Throughout this document, values are a machine-learned model's estimates of what the named functional would produce, not calculations or measurements. Some random noise has been added.

The entry for the boron-on-Si substitution at an interface site in the Lu (hcp)/Si(111) stack (remark: an idealized interface) records the surrogate r2SCAN meta-GGA segregation energy per atom (most stable interface position minus a position inside the semiconductor) as about -1.3 eV.
For the N_O–Na_Zr pair in zircon-type ZrSiO4, the surrogate HSE06 hybrid DFT binding energy (positive means attraction) for neutral pair from neutral constituents is 1.0 eV.
If you need the interface segregation energy for the Sc_i defect at the buried interface of Ir2Si-covered SiGe(110) (remark: an idealized interface), surrogate r2SCAN meta-GGA gives -2.5 eV.
With surrogate r2SCAN meta-GGA, the interfacial dopant segregation energy for the Ga (α-gallium)/Si(001) interface with a single tungsten interstitial (remark: an idealized interface) is -1.8 eV.
For TiN(001) on rutile-type TiO2(100) with an amount of silicon equivalent to 0.55 ML between them (remark: this method failed a lab check: a work of adhesion's change between two substrates), surrogate r2SCAN+rVV10 gives the relaxed work of adhesion as 1.13 J/m^2.
Method: surrogate r2SCAN meta-GGA; property: interface segregation energy; structure: the TaB2 (AlB2 type)/SiGe(110) heterointerface hosting manganese at an interstitial site (remark: an idealized interface); value: about -2.2 eV.
The surrogate r2SCAN meta-GGA number for the dopant segregation energy (positive if the dopant prefers the semiconductor interior to every interface site) of the Zr_i defect at the interface that Si(110) forms with CaSi (remark: an idealized interface) is -1.1 eV.
Using surrogate HSE06 hybrid DFT, we find that the binding energy (energy released when two neutral defects form a neutral pair) for an added molybdenum atom on top of the layer as a nearest neighbour of an adsorbed fluorine atom in ML MoTe2 is 1.31 eV.
Note that the surrogate r2SCAN+rVV10 interfacial work of separation (both surfaces relaxed, impurity retained by the one that binds it more strongly) for a layer of Ta(110) on a substrate of C-terminated Ti3AlC(111) with phosphorus impurities at 9.5e14 cm⁻² sandwiched between them (remark: this method has passed no lab check, and failed one on pairs that react) is 3.2 J/m^2.
For a single molybdenum interstitial at the interface between Pd and Si(111) (remark: an idealized interface), the interface segregation energy (referenced to the dopant inside the semiconductor, negative if the best interface site attracts it) expected from surrogate r2SCAN meta-GGA is -2.2 eV.
According to surrogate HSE06 hybrid DFT, the pairing energy (positive if bound) for neutral pair from neutral constituents for vanadium at an interstitial site next to a Bi-for-As substitution in CuAu-type GaInAs$_{2}$ (ordered alloy structure) equals about 0.37 eV.
For one hydrogen atom in an interstitial position where a-AlLaO3 meets Ge(001) (remark: an idealized interface; a learned potential made the glass), the bulk-to-interface segregation energy at the surrogate r2SCAN meta-GGA level of theory is -2.2 eV.
Entry for the Mo3Ge (A15)/Si(111) heterointerface hosting a single nitrogen interstitial (remark: an idealized interface): surrogate r2SCAN meta-GGA segregation energy (minimum dopant energy over interface sites minus its energy within the semiconductor) = -2.6 eV.
The surrogate r2SCAN meta-GGA functional places the interfacial segregation energy for a single fluorine interstitial located at the Si(111)/ErBi boundary (remark: an idealized interface) at -3.4 eV.
Within surrogate r2SCAN meta-GGA, the work of adhesion (energy per area to part the interface into relaxed surfaces, leaving the impurity where the energy is lower) for the Mo(110)/C-terminated W2C(110) junction incorporating an amount of magnesium equivalent to 0.33 ML (remark: not checked against measurements) comes to 2.5 J/m^2.
The surrogate r2SCAN meta-GGA result for the segregation energy (best interface site versus semiconductor bulk, negative values favour pile-up) of the beryllium-on-Si substitution at the interface of ScRh3 on SiGe(001) (remark: an idealized interface) is about -0.9 eV.
The surrogate r2SCAN meta-GGA value of the interfacial segregation energy (energy at the preferred interface site, taking the semiconductor interior as zero) for an interstitial nickel atom at the junction of SrGe (relaxed from COD 2311053) and Si(110) (remark: an idealized interface) is about -1.6 eV.
In this work, the relaxed work of adhesion for the CuPd(110)/Mo2N(001) interface after the addition of nitrogen impurities at 2.8e14 cm⁻² (remark: this method has passed no lab check, and failed one on pairs that react) at the surrogate r2SCAN+rVV10 level is 2.4 J/m^2.
